ML estimates for known or invented materials

Calculations on UPaCs2Se6 (Fm-3m) with ML-r2SCAN+rVV10 yield an energy separation to the next conduction band of the same spin of 0.00 eV.
Calculations on Mo4Co5Na2O16F4 (P-1) with ML-r2SCAN+U yield an energy separation to the next conduction band of the same spin of 0.02 eV.
Calculations on AuMoF6 (C2/c) with ML-r2SCAN+U yield an energy separation to the next conduction band of the same spin of 0.06 eV.
With ML-DFT (r2SCAN), we obtain for Mo2O(SO4) (C2/m) an energy separation to the next conduction band of the same spin of 0.11 eV.
With ML-r2SCAN+U, we obtain for NiCaSrF6 (P-31c) an energy separation to the next conduction band of the same spin of 0.01 eV.
With ML-DFT (r2SCAN), we obtain for CaCr2TcRh3O12 (P1) an energy separation to the next conduction band of the same spin of 0.06 eV.
With ML-r2SCAN+U, we obtain for GaUNaO4 (P212121) an energy separation to the next conduction band of the same spin of 0.00 eV.
Calculations on Dy3FeGaO7 (Pm) with ML-DFT (r2SCAN) yield an energy separation to the next conduction band of the same spin of 0.72 eV.
With ML-r2SCAN+U, we obtain for UCs3F8 (I4/mmm) an energy separation to the next conduction band of the same spin of 0.01 eV.
Calculations on V6CaSrO16 (P1) with ML-r2SCAN+U yield an energy separation to the next conduction band of the same spin of 0.06 eV.
With ML-DFT (r2SCAN), we obtain for NiBa3O6 (C2/m) an energy separation to the next conduction band of the same spin of 0.08 eV.
With ML-r2SCAN+U, we obtain for Ba3Mn2HfO9 (R-3m) an energy separation to the next conduction band of the same spin of 0.00 eV.
Calculations on La3CdCrS7 (P63) with ML-DFT (r2SCAN) yield an energy separation to the next conduction band of the same spin of 0.00 eV.
With ML-DFT (r2SCAN), we obtain for IrK2RbO4 (I-4m2) an energy separation to the next conduction band of the same spin of 0.06 eV.
With ML-r2SCAN+U+rVV10, we obtain for MnTlRbCl4 (P21/m) an energy separation to the next conduction band of the same spin of 0.08 eV.
With ML-r2SCAN+U+rVV10, we obtain for TlMo2Se12 (P-1) an energy separation to the next conduction band of the same spin of 0.03 eV.